Machine-learning estimates, not calculations

We ran ML-r2SCAN+rVV10 on body-centered cubic Nb (100) grown on tetragonal Ba<sub>3</sub>SiO<sub>5</sub> (001) (remark: this method failed a lab check: work of separation) and found that its work of separation per unit area is 1.42 J/m².

When cubic Cu<sub>3</sub>TaSe<sub>4</sub> (110) grown on cubic Na<sub>2</sub>S (110) is calculated with ML-r2SCAN+rVV10, the work of separation per unit area is 0.78 J/m².

When tetragonal Y<sub>2</sub>BiO<sub>2</sub> (101) grown on orthorhombic PdGe (011) is calculated with ML-r2SCAN+rVV10, the work of separation per unit area is 1.23 J/m².

When tetragonal Zr<sub>3</sub>Si (110) grown on cubic Nb<sub>3</sub>Sn (100) is calculated with ML-r2SCAN+rVV10, the work of separation per unit area is 3.82 J/m².

When tetragonal CrO<sub>2</sub> (110) grown on hexagonal Co (10-10) is calculated with ML-r2SCAN+rVV10, the work of separation per unit area is 1.8 J/m².

When cubic SrTl (111) grown on MgCu2-type ScNi<sub>2</sub> (100) is calculated with ML-r2SCAN+rVV10, the work of separation per unit area is 2.11 J/m².

We ran ML-r2SCAN+rVV10 on rhombohedral Pt<sub>3</sub>Te<sub>4</sub> (0001) grown on hexagonal Ru (0001) and found that its work of separation per unit area is 2.2 J/m².

We ran ML-r2SCAN+rVV10 on cubic AuZn (100) grown on L12 ScRh<sub>3</sub> (100) and found that its work of separation per unit area is 4.31 J/m².

We ran ML-r2SCAN+rVV10 on cubic Ba<sub>2</sub>MgWO<sub>6</sub> (110) grown on cubic ThO<sub>2</sub> (110) and found that its work of separation per unit area is 1.12 J/m².

We ran ML-r2SCAN+rVV10 on tetragonal Hf<sub>5</sub>Te<sub>4</sub> (110) grown on tetragonal TiAl<sub>3</sub> (001) and found that its work of separation per unit area is 1.95 J/m².

We ran ML-r2SCAN+rVV10 on cubic ZnAl<sub>2</sub>O<sub>4</sub> (110) grown on sulvanite-type Cu<sub>3</sub>VSe<sub>4</sub> (110) and found that its work of separation per unit area is 1.02 J/m².

When P21/m ZrTe3(10-1) on Pnma YF3(010) is calculated with ML-r2SCAN+rVV10 (remark: this method failed a lab check: work of separation), the work of separation per unit area is 0.33 J/m².

We ran ML-r2SCAN+rVV10 on FeSi-type PdGa (110) grown on sillenite-type Bi<sub>12</sub>SiO<sub>20</sub> (110) (remark: this method failed a lab check: work of separation) and found that its work of separation per unit area is 1.31 J/m².

We ran ML-r2SCAN+rVV10 on tetragonal K2PtCl4(100) on top of orthorhombic Cs2Se3(110) and found that its work of separation per unit area is 0.38 J/m².

We ran ML-r2SCAN+rVV10 on monoclinic Ta<sub>2</sub>Se<sub>3</sub> (10-1) grown on cubic Ta<sub>3</sub>Al<sub>2</sub>C (110) and found that its work of separation per unit area is 1.74 J/m².

When orthorhombic ZrSi (111) grown on orthorhombic Ru<sub>5</sub>Si<sub>3</sub> (100) is calculated with ML-r2SCAN+rVV10, the work of separation per unit area is 4.27 J/m².

We ran ML-r2SCAN+rVV10 on Mo (110) in contact with CaCO<sub>3</sub> (10−14) (remark: this method failed a lab check: a work of adhesion's change between two substrates) and found that its interface separation energy is 0.99 J/m².

We ran ML-r2SCAN+rVV10 on trigonal Sm<sub>2</sub>O<sub>2</sub>S (0001) grown on cubic Li<sub>2</sub>Te (111) and found that its work of separation per unit area is 0.56 J/m².

When rhombohedral Ba<sub>3</sub>Nb<sub>2</sub>O<sub>8</sub> (01-12) grown on orthorhombic SrCO<sub>3</sub> (001) is calculated with ML-r2SCAN+rVV10, the work of separation per unit area is 0.88 J/m².

When P-3m1 Ti2O(0001) on P-3m1 La2O3(01-11) is calculated with ML-r2SCAN+rVV10 (remark: this method failed a lab check: work of separation), the work of separation per unit area is 1.93 J/m².

When F-43m LiZnP(110) on I-42d AgInS2(110) is calculated with ML-r2SCAN+rVV10, the work of separation per unit area is 1.37 J/m².

When P4/mmm TiAl(101) on Pm-3m SmRh(111) is calculated with ML-r2SCAN+rVV10, the work of separation per unit area is 3.41 J/m².

When tetragonal CuAl<sub>2</sub> (101) grown on orthorhombic CuSe<sub>2</sub> (010) is calculated with ML-r2SCAN+rVV10, the work of separation per unit area is 1.53 J/m².

We ran ML-r2SCAN+rVV10 on C54 RuAl<sub>2</sub> (001) grown on rhombohedral KHoS<sub>2</sub> (10-14) and found that its work of separation per unit area is 1.08 J/m².